Surrogate-model predictions

Cmcm TiSi2(010) on Pm-3n V3Si(100) by ML-r²SCAN+rVV10 => work of separation 3.9 J m-2
Au(001) on MoO3(100) (molybdite structure) by ML-r²SCAN+rVV10 (remark: this method failed a lab check: a work of adhesion's change between two substrates) => work of separation 0.5 J m-2
TiAl(101) [P4/mmm]/MgMoN₂(0001) [P6₃/mmc] by ML-r²SCAN+rVV10 (remark: this method failed a lab check: work of separation) => work of separation 2.16 J m-2
Ti(101̄0) [P6₃/mmc]/La(111) [Fm3̄m] by ML-r²SCAN+rVV10 => work of separation 2.7 J m-2
GaAs(110) [F4̄3m]/La₂GeI₂(0001) [R3̄m] by ML-r²SCAN+rVV10 => work of separation 0.19 J m-2
P3221 SiO2(10-11) on Fm-3m Rb2Se(110) by ML-r²SCAN+rVV10 => work of separation 1.24 J m-2
P63/mmc Hf(0001) on Fm-3m Rb2Se(110) by ML-r²SCAN+rVV10 (remark: this method failed a lab check: work of separation) => work of separation 0.99 J m-2
P63/mcm Zr5Si3(10-11) on Im-3m Ta(110) by ML-r²SCAN+rVV10 => work of separation 3.81 J m-2
Pt₃Sn(111) on top of V-terminated SrVO₃(001) by ML-r²SCAN+rVV10 (remark: this method has passed no lab check, and failed one on pairs that react) => work of separation 1.2 J m-2
VN(100) [Fm3̄m]/RhTe(101̄0) [P6₃/mmc] by ML-r²SCAN+rVV10 => work of separation 0.77 J m-2
LaRh₂(111) [Fd3̄m]/Nb₆C₅(021) [C2/m] by ML-r²SCAN+rVV10 => work of separation 3.13 J m-2
KZnF₃(110) [Pm3̄m]/Ba₃As₁₄(010) [P2₁/c] by ML-r²SCAN+rVV10 => work of separation 0.68 J m-2